A fitted model's guesses for materials that may not exist (not first-principles results):

formula & symmetry & functional & interband ε2 (2 eV) \\
\hline
Pd2SiTi4 & R-3m & ML-r2SCAN meta-GGA & 20 \\
Pd2Au5Zn5 & C2/m & ML-r2SCAN meta-GGA & 8 \\
La3Mg7Cu4 & C2/m & ML-r2SCAN meta-GGA & 15 \\
Y4In5Pd8Pt6Au2 & P3m1 & ML-r2SCAN meta-GGA & 15 \\
TaPd5Te2 & I4/mmm & ML-r2SCAN meta-GGA & 26 \\
Mg7Au2In & I4/mmm & ML-r2SCAN+rVV10 & 24 \\
Sr4Au3Si & Pmm2 & ML-r2SCAN meta-GGA & 9 \\
Sr3Pd4Au2As2 & P-3m1 & ML-r2SCAN meta-GGA & 13 \\